Machine-learning estimates, not calculations

P-3m1 Ni2In3(01-11) on P42/mnm RuO2(110) / ML-r²SCAN+rVV10 / interface separation energy 1.85 J/m²
orthorhombic PtGe₂ (010) deposited on hexagonal TaB₂ (10-11) / ML-r²SCAN+rVV10 / interface separation energy 1.93 J/m²
Pb (001)/delafossite-structured PtCoO₂ (11−20) interface / ML-r²SCAN+rVV10 (remark: this method has passed no lab check, and failed one on pairs that react) / work of interfacial separation per unit area 1.65 J/m²
orthorhombic NiSi (001) deposited on orthorhombic MoP₂ (111) / ML-r²SCAN+rVV10 / interface separation energy 2.7 J/m²
trigonal CaZn₂P₂ (0001) deposited on rhombohedral Ba₂NF (01-12) / ML-r²SCAN+rVV10 / interface separation energy 0.57 J/m²
fcc Pt (111) deposited on spinel ZnAl₂S₄ (100) / ML-r²SCAN+rVV10 (remark: this method failed a lab check: work of separation) / interface separation energy 1.9 J/m²
orthorhombic PdSi (101) deposited on tetragonal WSi₂ (001) / ML-r²SCAN+rVV10 / interface separation energy 2.73 J/m²
hexagonal Zr₅Al₃C (10-10) deposited on hexagonal LaCu₂ (10-11) / ML-r²SCAN+rVV10 / interface separation energy 2.47 J/m²
orthorhombic V₃B₄ (112) deposited on cubic FeSi (100) / ML-r²SCAN+rVV10 (remark: this method failed a lab check: work of separation) / interface separation energy 4.32 J/m²
hexagonal NdGa₂ (0001) deposited on trigonal SrMg₂As₂ (0001) / ML-r²SCAN+rVV10 (remark: this method failed a lab check: work of separation) / interface separation energy 1.68 J/m²
orthorhombic Y₃Ge₅ (010) deposited on orthorhombic ScGe (111) / ML-r²SCAN+rVV10 / interface separation energy 1.53 J/m²
CuAu (101)/Fe2P-structured Pd₂Si (10−11) interface / ML-r²SCAN+rVV10 (remark: this method has passed no lab check, and failed one on pairs that react) / work of interfacial separation per unit area 2.37 J/m²